Machine-learning estimates, not calculations

At the estimated r2SCAN+rVV10 level, I4/mmm TiAl3(112) on Pm-3n Nb3Au(110) shows a work per unit area to separate the interface into two free surfaces of 3.7 J/m2. According to estimated r2SCAN+rVV10, I4/mcm SrS2(001) on R-3m Tl2O(0001) has a work per unit area to separate the interface into two free surfaces of 0.3 J/m2. According to estimated r2SCAN+rVV10, hexagonal Y5Ge3 (10-10) on a cubic CoSi (110) substrate has a work per unit area to separate the interface into two free surfaces of 3.2 J/m2. At the estimated r2SCAN+rVV10 level, rhombohedral HgIn (11-20) on a cubic GaAs (100) substrate (remark: this method failed a lab check: work of separation) shows a work per unit area to separate the interface into two free surfaces of 1.3 J/m2. At the estimated r2SCAN+rVV10 level, the Cd (0001)/HfGeO4 (112) interface (remark: this method failed a lab check: a work of adhesion's change between two substrates) shows a reversible work per unit area to separate the interface into two free surfaces of 0.9 J/m2. At the estimated r2SCAN+rVV10 level, pyrochlore Bi2Ru2O7 (100) on a tetragonal MoO2 (001) substrate shows a work per unit area to separate the interface into two free surfaces of 2.6 J/m2. According to estimated r2SCAN+rVV10, C2/m CuAl(001) on Pm-3m FeRh(110) has a work per unit area to separate the interface into two free surfaces of 3.1 J/m2. At the estimated r2SCAN+rVV10 level, hexagonal YCu5 (0001) on a tetragonal TiAl3 (101) substrate shows a work per unit area to separate the interface into two free surfaces of 3.3 J/m2.